Estimates, from a fitted model

# ML-estimated coefficient of linear thermal expansion [10⁻⁶/K]; ML-estimated elastic modulus E [gigapascals]; ML-estimated formation enthalpy [eV/atom]; ML-estimated bulk modulus [GPa]; ML-estimated volume per atom [Å³]
MnNi<sub>2</sub> 12.9 200 -0.13 149 11.90
SrOs0.91Mn0.09O3 8.5 150 -2.07 173 12.43
SrZn(CO<sub>3</sub>)<sub>2</sub> 14.5 100 -2.11 86 11.41
KSc(MoSe4)2 (space group C2/c) 19.8 27 -0.80 21.2 27.3
Pb<sub>0.82</sub>Zn<sub>0.18</sub>Se 19.0 56 -0.52 46.6 27.6
Yb<sub>0.02</sub>Sc<sub>0.98</sub> 10.3 75 -0.13 56 25.2
Lu<sub>0.2</sub>Nd<sub>0.8</sub> 12.4 47 -0.06 35.6 32.8
Ti<sub>3</sub>SiO<sub>8</sub> 6.6 200 -3.21 182 11.09
Pr<sub>3</sub>IO<sub>8</sub> 10.6 140 -2.67 127 14.46
Sr0.85Cu0.15AsH3O5 13.6 63 -1.67 48.2 11.23
C0.88V0.95Nb0.05 7.9 440 -0.58 268 9.61
LaAl<sub>3</sub>Fe (space group I4mm, tetragonal) 12.8 130 -0.42 86 18.86
LuFe<sub>0.58</sub>Mn<sub>0.42</sub>O<sub>3</sub> 8.7 200 -2.89 175 11.51
Sc<sub>0.36</sub>Os<sub>0.64</sub> 7.0 230 -0.36 241 16.59
SnHgBr<sub>5</sub> 30.9 17 -0.73 12.2 33.9
Y<sub>4.9</sub>Gd<sub>0.1</sub>Sn<sub>3</sub> 12.4 110 -0.79 64 28.1